Surrogate-model predictions

Q: What does surrogate HSE06 give for the Li_Al-N_O complex in α-Al2O3?
A: The energy gain upon Li_Al(0) + N_O(+3) → Li_Al–N_O(+3) is 3.85 eV.

Q: What does ML-predicted HSE06 give for the As_O substitutional defect immediately neighbouring W substituting for Si in HfSiO4 (space group I41/amd)?
A: The fixed-charge binding energy (q = -2) is 0.73 eV.

Q: What does ML-HSE06 give for Sn on Si's site next to Sn on Si's site in beta-Si3N4?
A: The binding energy in the neutral charge state is -0.18 eV.

Task: estimate the ML-estimated HSE06 result for Mg at a site normally held by B with one Sn atom in place of a host B atom as its nearest neighbour in h-BN.
Answer: complex binding energy, Mg_B(-1) + Sn_B(+1) → Mg_B–Sn_B(0) 1.39 eV

Task: estimate the ML-estimated r2SCAN result for the +1 state of substitutional Sn on the Si sublattice diffusing with a Si vacancy in silicon.
Answer: migration energy 1.66 eV

Task: estimate the estimated HSE06 result for Ga(i) with charge +1 in CaF2 (fluorite-type).
Answer: migration barrier 1.21 eV

Task: estimate the ML-estimated HSE06 result for interstitial hydrogen beside aluminum in place of one indium atom in zinc-blende InP.
Answer: complex binding energy, Al_In(0) + H_i(-1) → Al_In–H_i(-1) 0.21 eV

Task: estimate the ML-estimated HSE06 result for an interstitial Na atom adjacent to substitutional Cu on the Hf site in ferroelectric orthorhombic HfO2.
Answer: association energy for Cu_Hf(0) + Na_i(+1) → Cu_Hf–Na_i(+1) 0.8 eV

Q: What does ML-estimated HSE06 give for the interstitial Ru atom in charge state +1 in MoS2 (bulk 2H)?
A: The diffusion barrier is 1.22 eV.

Task: estimate the estimated HSE06 result for one Ni atom in an interstitial position as a nearest neighbour of H at an interstitial site in wurtzite BeO.
Answer: reaction energy gain for H_i(-1) + Ni_i(+1) → H_i–Ni_i(0) 1.88 eV

Task: estimate the estimated HSE06 result for Cu on Zr's site next to Sr on Zr's site in zircon (ZrSiO4) (remark: shallow levels aren't counted).
Answer: transition level above valence band (+1/0) 0.28 eV

Q: What does surrogate HSE06 give for F on S's site next to interstitial Li in zinc-blende ZnS?
A: The complex binding energy with E_F at mid-gap is -0.18 eV.

Task: estimate the estimated HSE06 result for B_Zr bound to a nearest-neighbour Zr vacancy with charge -5 in ZrO2 (tetragonal).
Answer: hopping barrier for long-range diffusion 2.4 eV

Task: estimate the surrogate HSE06 result for Pd replacing a C atom next to S substituting for Si in 4H-SiC (space group P63mc).
Answer: binding energy (positive if they attract) (Pd_C(-1) + S_Si(+1) → Pd_C–S_Si(0)) 2.84 eV

Task: estimate the ML-estimated HSE06 result for Al substituting for La next to a Re_La substitution in hexagonal La2O3 (space group P-3m1) (remark: shallow levels aren't counted).
Answer: transition level above valence band (+2/+1) 3.26 eV

Q: What does surrogate DFT-HSE06 give for C on N's site next to interstitial vanadium (V, which isn't a vacancy) in wurtzite AlN (space group P63mc)?
A: The pairing energy (C(N)^0 + vanadium(i)^+3 → (C(N)-vanadium(i))^+3, positive if bound) is 1.26 eV.

Task: estimate the surrogate HSE06 result for the 1NN complex of one P atom in place of a host C atom with a single La atom replacing C in diamond (remark: shallow levels aren't counted).
Answer: transition level above valence band (+2/+1) 1.25 eV

Task: estimate the surrogate HSE06 result for the C-on-S substitution in the first coordination shell of one Ag atom in place of a host W atom in 2H-WS2 (space group P63/mmc).
Answer: binding energy at E_F = the conduction band's bottom -0.6 eV

Task: estimate the surrogate HSE06 result for one Ga atom in place of a host Y atom adjacent to Ta on the Y sublattice in bixbyite Y2O3.
Answer: energy lowering upon pairing, Ga_Y(-2) + Ta_Y(0) → Ga_Y–Ta_Y(-2) 0.55 eV

Q: What does surrogate HSE06 give for the nearest-neighbour pair of a single Co atom replacing Ge and an extra Li atom between lattice sites in germanium?
A: The charge-neutral pair binding energy is 0.87 eV.

Q: What does estimated HSE06 give for the Be_W-C_Se complex in bulk 2H-WSe2?
A: The binding energy for Be_W(-2) + C_Se(-1) → Be_W–C_Se(-3) is -0.65 eV.

Q: What does ML-predicted r2SCAN give for mobile interstitial Sr [+2] in GeO2 (space group P3121) (α-quartz)?
A: The migration enthalpy is 0.38 eV.

Q: What does ML-estimated HSE06 give for Cu on Ga's site next to Ge on Ga's site in zinc-blende GaAs (space group F-43m) (remark: shallow levels aren't counted)?
A: The thermodynamic charge transition level (0/-1) from the valence band is 0.26 eV.

Task: estimate the ML-predicted HSE06 result for a complex of a sodium interstitial and an oxygen interstitial in beta-Ga2O3 (remark: shallow levels aren't counted).
Answer: (+1/-1) level measured from the valence band maximum 2.66 eV

Q: What does ML-predicted HSE06 give for substitutional C on the N site next to the Ba_Ga substitutional defect in wurtzite GaN (space group P63mc)?
A: The charge-neutral pair binding energy is 1.04 eV.

Q: What does ML-estimated HSE06 give for Be on the Si sublattice next to substitutional S on the O site in alpha-quartz SiO2 (remark: shallow levels aren't counted)?
A: The ε(0/-1) − E_V is 3.97 eV.

Q: What does ML-estimated HSE06 give for mobile interstitial Ru in the 0 charge state in GaP (space group F-43m) (zinc-blende)?
A: The energy barrier for diffusion (excluding formation) is 0.97 eV.

Task: estimate the surrogate HSE06 result for the nearest-neighbour pair of Fe substituting for Sn and substitutional N on the O site in litharge-type SnO (remark: shallow levels aren't counted).
Answer: transition level above valence band (+1/0) 0.13 eV

Q: What does ML-estimated r2SCAN give for Sn interstitial [+2] in Cu2O (cuprite)?
A: The migration barrier is 0.76 eV.

Task: estimate the estimated HSE06 result for nitrogen replacing an oxygen atom next to a cobalt interstitial in wurtzite ZnO (remark: shallow levels aren't counted).
Answer: +1/0 charge-state transition energy above the VBM 1.83 eV

Q: What does ML-HSE06 give for one Ca atom in place of a host Si atom immediately neighbouring one Ni atom in an interstitial position in orthorhombic Si2N2O (remark: shallow levels aren't counted)?
A: The ε(-1/-2) − E_V is 4.33 eV.

Q: What does ML-predicted HSE06 give for Sc on Ga's site next to interstitial Fe in InGaZnO4 (space group P2/m) (an ordered alloy) (remark: shallow levels aren't counted)?
A: The transition level above valence band (+3/+2) is 0.74 eV.